Estimates for ideal, clean interfaces

Within ML-predicted r²SCAN+rVV10, the palladium monogermanide (111) (Pnma)/thulium oxysulfide (0001) (P-3m1) interface (remark: this method failed a lab check: work of separation) is found to have a W_sep of 1.27 J/m².

I-43d Cu15Si4(100) on I4/m Nb4N5(001) was studied in ML-predicted r²SCAN+rVV10, where its W_sep equals 1.98 J/m².

the TmAu(110) (Pm-3m)/silver bromide (111) (Fm-3m) interface was studied in ML-predicted r²SCAN+rVV10 (remark: this method failed a lab check: work of separation), where its W_sep equals 1.76 J/m².

the tantalum nitride (100) (Fm-3m)/tantalum diarsenide (20-1) (C2/m) interface was studied in ML-predicted r²SCAN+rVV10, where its W_sep equals 2.13 J/m².

the MgAl2C2(0001) (P-3m1)/strontium zinc oxide (100) (Pnma) interface was studied in ML-predicted r²SCAN+rVV10, where its W_sep equals 1.28 J/m².

Within ML-predicted r²SCAN+rVV10, the titanium disilicide (111) (Fddd)/molybdenum dioxide (10-1) (P2_1/c) interface is found to have a W_sep of 1.68 J/m².

Within ML-predicted r²SCAN+rVV10, the ruthenium ditelluride (100) (Pa-3)/CdZnTe2(001) (P-4m2) [zincblende (100)] interface is found to have a W_sep of 0.72 J/m².

Within ML-predicted r²SCAN+rVV10, the Ti4O5(100) (I4/m)/lead selenide (100) (Fm-3m) interface (remark: this method failed a lab check: work of separation) is found to have a W_sep of 1.43 J/m².

Within ML-predicted r²SCAN+rVV10, the PtCoO2(0001) (R-3m)/K2PtS2(001) (Immm) interface (remark: this method failed a lab check: work of separation) is found to have a W_sep of 1.32 J/m².

Within ML-predicted r²SCAN+rVV10, the Ni2In3(01-11) (P-3m1)/cadmium telluride (100) (F-43m) interface (remark: this method failed a lab check: work of separation) is found to have a W_sep of 0.93 J/m².

Within ML-predicted r²SCAN+rVV10, the Pd3B(001) (Pnma)/gadolinium orthogallate (001) (Pnma) interface (remark: this method failed a lab check: work of separation) is found to have a W_sep of 2.18 J/m².

Within ML-predicted r²SCAN+rVV10, the praseodymium nitride (100) (Fm-3m)/Bi2TeO6(010) (Cmce) interface is found to have a W_sep of 2.25 J/m².

Within ML-predicted r²SCAN+rVV10, the rhodium(III) sulfide (100) (Pbcn)/LiRhO2(10-14) (R-3m) interface is found to have a W_sep of 1.45 J/m².

Within ML-predicted r²SCAN+rVV10, I4/m Ga2Te5(100) on R-3m RbSmS2(0001) is found to have a W_sep of 0.31 J/m².

Within ML-predicted r²SCAN+rVV10, the lead sesquioxide (10-2) (P2_1/c)/Gd3GaO6(110) (Cmc2_1) interface is found to have a W_sep of 1.81 J/m².

Fm-3m ThN(100) on Pnma Li3PO4(100) was studied in ML-predicted r²SCAN+rVV10 (remark: this method failed a lab check: work of separation), where its W_sep equals 0.84 J/m².

Within ML-predicted r²SCAN+rVV10, the MgAl2Se4(0001) (R-3m)/RbLuO2(10-14) (R-3m) interface is found to have a W_sep of 0.29 J/m².

the CaAg(010) (Cmcm)/hafnium disulfide (0001) (P-3m1) interface was studied in ML-predicted r²SCAN+rVV10 (remark: this method failed a lab check: work of separation), where its W_sep equals 1.28 J/m².

the dizirconium silicide (101) (I4/mcm)/Co2AlSi2(0001) (P-3m1) interface was studied in ML-predicted r²SCAN+rVV10, where its W_sep equals 3.55 J/m².

the YRh2(111) (Fd-3m)/barium peroxide (001) (I4/mmm) interface was studied in ML-predicted r²SCAN+rVV10 (remark: this method failed a lab check: work of separation), where its W_sep equals 3.62 J/m².

Cmcm Y3Ge4(001) on F-43m InSb(110) was studied in ML-predicted r²SCAN+rVV10 (remark: this method failed a lab check: work of separation), where its W_sep equals 1.06 J/m².

Within ML-predicted r²SCAN+rVV10, the actinium dihydride (110) (Fm-3m)/rubidium auride (100) (Pm-3m) interface (remark: this method failed a lab check: work of separation) is found to have a W_sep of 0.87 J/m².

AgMg(110) on top of anti-anatase-structured dimolybdenum nitride (001) was studied in ML-predicted r²SCAN+rVV10 (remark: this method has passed no lab check, and failed one on pairs that react), where its W_sep equals 2.23 J/m².

Within ML-predicted r²SCAN+rVV10, the cadmium selenide (11-20) (P6_3mc)/scandium(III) sulfide (001) (Fddd) interface is found to have a W_sep of 0.39 J/m².

the yttrium diboride (10-10) (P6/mmm)/antimony selenide (101) (Pnma) interface was studied in ML-predicted r²SCAN+rVV10 (remark: this method failed a lab check: work of separation), where its W_sep equals 2.77 J/m².

the VFeSb(100) (F-43m)/cobalt aluminate (100) (Fd-3m) interface was studied in ML-predicted r²SCAN+rVV10, where its W_sep equals 2.43 J/m².

Au(001) on RuO2(101) (rutile structure) was studied in ML-predicted r²SCAN+rVV10 (remark: this method has passed no lab check, and failed one on pairs that react), where its W_sep equals 1.24 J/m².

Pt3Sn(111) on top of titanium dioxide (110) (rutile type) was studied in ML-predicted r²SCAN+rVV10 (remark: this method failed a lab check: a work of adhesion's change between two substrates), where its W_sep equals 0.88 J/m².

Within ML-predicted r²SCAN+rVV10, Fd-3m LaPt2(111) on Fm-3m Na2O(110) (remark: this method failed a lab check: work of separation) is found to have a W_sep of 1.56 J/m².

Within ML-predicted r²SCAN+rVV10, the TaMoN(001) (P4/nmm)/beryllium sulfide (100) (F-43m) interface (remark: this method failed a lab check: work of separation) is found to have a W_sep of 1.37 J/m².

Within ML-predicted r²SCAN+rVV10, the HfRu(110) (Pm-3m)/TbMg(110) (Pm-3m) interface is found to have a W_sep of 2.93 J/m².

the tungsten carbide (10-11) (P-6m2)/chromium aluminum carbide (0001) (P6_3/mmc) interface was studied in ML-predicted r²SCAN+rVV10, where its W_sep equals 5.22 J/m².